{"compound": "1L-phosphorene/Re(0001)", "method": "ML-r²SCAN+rVV10 with HSE06 band edges", "remark": "this method failed a lab check", "electron barrier height [eV]": 0.5}
{"compound": "1L-GeS/Zn(0001)", "method": "ML-r²SCAN+rVV10 with HSE06 band edges", "remark": "this method failed a lab check", "electron barrier height [eV]": 0.9}
{"compound": "1L-GaTe/TiSe2", "method": "ML-r²SCAN+rVV10 with HSE06 band edges", "remark": "this method failed a lab check", "electron barrier height [eV]": 1.7}
{"compound": "1L-WSi2N4/TiN(110)", "method": "ML-r²SCAN+rVV10 with HSE06 band edges", "remark": "this method failed a lab check", "electron barrier height [eV]": 0.1}
{"compound": "1L-PbI2/Cu(111)", "method": "ML-r²SCAN+rVV10 with HSE06 band edges", "remark": "this method failed a lab check", "electron barrier height [eV]": -0.1}
{"compound": "monolayer PtSe2 on TiN(100)", "method": "ML-r²SCAN+rVV10 with HSE06 band edges", "remark": "this method failed a lab check", "electron barrier height [eV]": 0.5}
{"compound": "1L-GaSe/Ru(0001)", "method": "ML-r²SCAN+rVV10 with HSE06 band edges", "remark": "this method failed a lab check", "electron barrier height [eV]": 0.9}
{"compound": "monolayer MoSe2 on TiSe2", "method": "ML-r²SCAN+rVV10 with HSE06 band edges", "remark": "this method failed a lab check", "electron barrier height [eV]": 1.5}
{"compound": "1L-MoSSe (S side down)/ZrC(100)", "method": "ML-r²SCAN+rVV10 with HSE06 band edges", "remark": "this method failed a lab check", "electron barrier height [eV]": 0.1}
{"compound": "1L-h-BN/HfSiS", "method": "ML-r²SCAN+rVV10 with HSE06 band edges", "remark": "this method failed a lab check", "electron barrier height [eV]": 3.6}
{"compound": "1L-MoTe2/Pd(110)", "method": "ML-r²SCAN+rVV10 with HSE06 band edges", "remark": "this method failed a lab check", "electron barrier height [eV]": 0.9}
{"compound": "1L-PbI2/Co(10-10)", "method": "ML-r²SCAN+rVV10 with HSE06 band edges", "remark": "this method failed a lab check", "electron barrier height [eV]": -0.1}